| compound | space group | system | theory | remark | result |
|---|---|---|---|---|---|
| 2L-KLi$_2$H$_3$O$_3$ | - | - | ML-r2SCAN+rVV10 | this method failed a lab check | work of separation 0.432 J/m² |
| P-3m1 HfTe2(0001) on Cccm SrGa2Te4(110), fit 2 | - | - | ML-r2SCAN+rVV10 with HSE06 band edges | this method failed a lab check | electron barrier 0.28 eV |
| CdNaFrSeO | P$\bar{1}$ | - | ML-r2SCAN+rVV10 | - | mean lattice thermal conductivity with one isotope of each element at 300 K by the Boltzmann equation in r2SCAN 0.79 W/(m K) |
| Fm$\bar{3}$m CoSi$_2$(110) on F$\bar{4}$3m InP(110) | - | - | ML-r2SCAN+rVV10 | this method failed a lab check | work of separation 1.77 J/m² |
| amorphous 71.8SiO$_2$–25Y$_2$O$_3$–3.2Sc$_2$O$_3$ (mol%) | - | - | an ML model of a learned potential | - | density 3.54 g/cm³ |
| HfSi$_2$ on O-terminated diamond(001) | - | - | ML-r2SCAN with HSE06 band edges | this method failed a lab check | electron barrier 2.96 eV |
| TiZn$_2$O$_4$ | Imma | interstitial hydrogen ($\mathrm{H_{i}}$) | an ML model of the study of a defect (r2SCAN, against HSE06's band edges, with one trapped carrier's self-interaction removed) | further charges may be stable | defect's formation energy in mid-gap, under the growth that favours it 0.18 eV |
| amorphous 59La$_2$O$_3$–41Bi$_2$O$_3$ (mol%) | - | - | ML-r2SCAN+rVV10 | a learned potential made the glass | Young's modulus 55 GPa |
| ZnInTe | Cm | (010) surface | ML-RPBE | - | adsorption energy of N by RPBE 1.54 eV |
| amorphous 45.2Ga$_2$O$_3$–28.7In$_2$O$_3$–12.2HfO$_2$–13.9SnO$_2$ (mol%) | - | - | ML-r2SCAN+rVV10 | a learned potential made the glass | Young's modulus 118 GPa |
| ordered Al$_{0.125}$In$_{0.875}$P | I4$_1$/acd | neutral missing phosphorus atom ($\mathrm{v_{P}}$), P-rich | ML-r2SCAN+rVV10 | - | formation energy 2.74 eV |
| Zn$_3$Na$_4$Po$_5$ (112) surface | Pnma | - | ML-r²SCAN | - | ionization potential 4.44 eV |
| Ti$_2$EuSmN$_2$O$_4$ (110) surface | C2 | - | ML-r²SCAN | 4f levels left out | ionization potential 4.72 eV |
| InLaS$_2$ (11$\bar{2}$0) surface | R3m | from the bulk band edges | ML-HSE | - | ionization potential 4.32 eV |
| NiZr$_2$Hf | Cmcm | - | ML-r²SCAN | - | plasma frequency 2.87 eV |
| CuKGeS$_3$ | P222$_1$ | germanium antisite on the sulfur site ($\mathrm{Ge_{S}}$) | ML-r2SCAN with HSE06 band edges | further charges may be stable | transition level above valence band (0/-1) 1.39 eV |
| AlBeRb$_4$Ge$_4$O$_{12}$Cl | I$\bar{4}$ | at 300 K | ML-r²SCAN | - | isotopically pure lattice thermal conductivity 1.26 W/(m K) |
| amorphous Ge25As38Se29S8 | - | - | ML-r2SCAN+D3 | a learned potential made the glass | formation energy -0.04 eV/atom |
| InZnAgSe$_3$ | Cm | indium-site tin ($\mathrm{Sn_{In}}$), in the growth that favours it most | ML-r2SCAN+rVV10 with HSE06 band edges | further charges may be stable | formation energy with Fermi level in mid gap 0.40 eV |
| CdAuF$_6$ | C2/m | - | ML-r2SCAN+rVV10 | - | hole mass 5.6 m_e |
| CaZn2As2 | P-3m1 | - | ML-r2SCAN, quasi-harmonic to first order | - | mean linear thermal expansion at 300 K by r2SCAN 14.1 10⁻⁶/K |
| monolayer MoSe$_2$/Pb(110) | - | - | ML-r2SCAN+rVV10 | - | unrelaxed work of separation 0.43 J/m² |
| interface between Pt(111) and NbC(001) | - | - | ML-r2SCAN+rVV10 | this method failed a lab check | work of separation 3.26 J/m² |
| Mg$_2$SrSe$_3$ (011) surface | Immm | - | ML-r2SCAN+rVV10 | - | surface energy 0.62 J/m² |
| SnRb$_3$Sb$_3$ | Cm | - | ML-r2SCAN+rVV10 | - | formation energy -0.49 eV per atom |
| TiMgN$_2$ (102) surface | I$\bar{4}$2d | from the bulk band edges | ML-r²SCAN | - | ionization potential 4.67 eV |
| F$\bar{4}$3m SiGe(110) on P4/nmm BaZrN$_2$(001) | - | - | ML-r2SCAN+rVV10 | this method failed a lab check | work of separation 0.65 J/m² |
| Ga$_{11}$Sc$_{24}$C$_{24}$ | Cmc2$_1$ | neutral missing scandium atom ($\mathrm{v_{Sc}}$), Sc-rich | ML-r²SCAN | - | formation energy 4.40 eV |
| Immm Nb$_3$B$_4$(001) on P4/nmm CaHI(001) | - | - | ML-r2SCAN+rVV10 | this method failed a lab check | work of separation 0.62 J/m² |
| TbCu3Ni4O12 | Im-3 | - | ML-r2SCAN+U | - | formation energy -1.26 eV per atom |
| V$_8$Ag$_7$O$_{24}$ | P2 | neutral missing oxygen atom ($\mathrm{Va_{O}}$), O-rich | ML-r²SCAN | - | formation energy 0.35 eV |
| Ba$_4$Al$_3$TiO$_{20}$P$_4$F$_4$ | P$\bar{1}$ | neutral missing phosphorus atom ($\mathrm{v_{P}}$), P-rich | ML-r²SCAN | - | formation energy 11.48 eV |